Machine-learning estimates, not calculations

{"compound": "hexagonal lanthanum sesquioxide", "system": "Mg_La–Sc_La center", "method": "ML-estimated DFT-HSE06", "remark": "shallow levels aren't counted", "(−/2−) level relative to the valence band maximum [eV]": 5.14}
{"compound": "Y2O3", "space_group": "Ia-3", "system": "N migration by the interstitial mechanism, bixbyite, charge +1", "method": "surrogate DFT-r2SCAN", "migration barrier [eV]": 1.63}
{"compound": "wurtzite aluminium nitride", "system": "Ag_Al–Ca_Al center", "method": "estimated DFT-HSE06", "pairing energy (E_F at midgap, positive = bound) [eV]": -0.78}
{"compound": "monoclinic hafnium(IV) oxide", "system": "Se_O–Sn_Hf center", "method": "surrogate DFT-HSE06", "remark": "shallow levels aren't counted", "(0/2−) level's depth below the conduction band minimum [eV]": 1.14}
{"compound": "4H-carborundum", "system": "Zr_C–Si_i center", "method": "estimated DFT-HSE06", "remark": "shallow levels aren't counted", "(−/2−) level relative to the valence band maximum [eV]": 3.09}
{"compound": "HfSiO4", "space_group": "I41/amd", "system": "La on Hf's site next to Zr on Hf's site", "method": "ML-predicted DFT-HSE06", "pairing energy (La_Hf′ + Zr_Hf^{×} ⇌ (La_Hf-Zr_Hf)′, positive = bound) [eV]": 0}
{"compound": "disilicon dinitride oxide", "space_group": "Cmc21", "system": "Mg_Si–Zr_Si center", "method": "ML-DFT-HSE06", "pairing energy (E_F at the CBM, positive = bound) [eV]": -1.41}
{"compound": "zinc blende ZnS", "space_group": "F-43m", "system": "F_S–Sc_Zn center", "method": "surrogate DFT-HSE06", "remark": "shallow levels aren't counted", "(0/2−) level relative to the valence band maximum [eV]": 3.34}